Rough figures, taken from calculations and perturbed at random

When C on the O site next to La in place of one Hf atom in monoclinic HfO2 is calculated with approximate HSE06 (remark: the host may rearrange around C_O–La_Hf(+5); C_O–La_Hf(+5) may not be converged), the thermodynamic charge transition level (+5/+3) from the valence band is 2.82 eV. We ran approximate HSE06 on a vacancy left by a missing Ge atom paired with Si at a site normally held by Ge at nearest-neighbour distance in rutile GeO2 (remark: the host may rearrange around Si_Ge–v_Ge(0); Si_Ge–v_Ge can rearrange into a lower defect) and found that its transition level for 0/-2 relative to the VBM is 1.39 eV.